Calculated results with some random noise added

silicon (Si), Pt_Si–Liᵢ pair by approximate HSE => binding energy Eb (Pt_Si⁰ + Liᵢ⁺¹ → (Pt_Si–Liᵢ)⁺¹, isolated defects minus complex) 0.71 eV
gallium(III) nitride (GaN), Al_Ga–Cd_Ga pair by approximate HSE => binding energy Eb (Al_Ga⁰ + Cd_Ga⁻¹ → (Al_Ga–Cd_Ga)⁻¹, isolated defects minus complex) 0.45 eV
bixbyite In2O3 [Ia-3], Zr on In's site next to interstitial F by approximate HSE (remark: F_i can rearrange into a lower defect) => binding energy Eb (Zr_In⁺¹ + Fᵢ⁻¹ → (Zr_In–Fᵢ)⁰, isolated defects minus complex) 0.76 eV
α-aluminium oxide [R3̄c], Ca_Al–v_O pair by approximate HSE => binding energy Eb (Ca_Al⁻¹ + v_O⁺¹ → (Ca_Al–v_O)⁰, isolated defects minus complex) 1.35 eV
3C-silicon carbide [F4̄3m], O_C–v_Si pair by approximate HSE (remark: v_Si can rearrange into a lower defect) => binding energy Eb (O_C⁺² + v_Si⁻¹ → (O_C–v_Si)⁺¹, isolated defects minus complex) 3.48 eV
monoclinic hafnium dioxide [P2₁/c], S_O–Ti_Hf pair by approximate HSE => binding energy Eb (S_O⁰ + Ti_Hf⁰ → (S_O–Ti_Hf)⁰, isolated defects minus complex) 0.69 eV
monoclinic gallia, Al_Ga–Oᵢ pair by approximate HSE => binding energy Eb (Al_Ga⁰ + Oᵢ⁺¹ → (Al_Ga–Oᵢ)⁺¹, isolated defects minus complex) -0.13 eV
monoclinic zirconium oxide, C_O–v_O pair by approximate HSE => binding energy Eb (C_O⁻² + v_O⁺¹ → (C_O–v_O)⁻¹, isolated defects minus complex) 1.22 eV
2H-molybdenum(IV) sulfide [P6₃/mmc], Cl_S–v_S pair by approximate HSE => binding energy Eb (Fermi level in the middle of the gap, isolated defects minus complex) 0.23 eV
quartz (silicon dioxide) [P3₂21], C_O–Ge_Si pair by approximate HSE (remark: C_O–Ge_Si can rearrange into a lower defect) => binding energy Eb (C_O⁻¹ + Ge_Si⁰ → (C_O–Ge_Si)⁻¹, isolated defects minus complex) 1.23 eV
IGZO (InGaZnO₄) [P2/m], Mg_Zn–v_Ga pair, an ordered alloy by approximate HSE (remark: the host may rearrange around Mg_Zn–v_Ga(0); the host may rearrange around v_Ga(0); v_Ga can rearrange into a lower defect) => binding energy Eb (Mg_Zn⁰ + v_Ga⁰ → (Mg_Zn–v_Ga)⁰, isolated defects minus complex) 0.1 eV
2H-WSe2 [P63/mmc], O on Se's site next to P on Se's site by approximate HSE => binding energy Eb (O_Se⁰ + P_Se⁰ → (O_Se–P_Se)⁰, isolated defects minus complex) -0.45 eV
ordered Hf₀.₅Zr₀.₅O₂ [Pc], Si_Hf–W_Hf pair, an ordered alloy by approximate HSE => binding energy Eb (Si_Hf⁰ + W_Hf⁺¹ → (Si_Hf–W_Hf)⁺¹, isolated defects minus complex) 0.62 eV